Calculated results with some random noise added

- α-quartz germania (space group P3121), migration of the chromium interstitial, q = +2, unpaired electrons: 4: approximate r2SCAN E_mig along [0 0 1] 0.2 eV
- zircon-type ZrSiO4 (space group I41/amd), migration of the tin interstitial, q = 0: approximate r2SCAN E_mig along [0 0 1] 0.14 eV
- Ga2O3 (space group C2/m), S migration by the interstitial mechanism, β-phase, charge +2: approximate r2SCAN E_mig along [0 1 0] 0.35 eV
- tetragonal STO (space group I4/mcm), migration of the gallium interstitial, q = +3: approximate r2SCAN E_mig for 3D diffusion 0.12 eV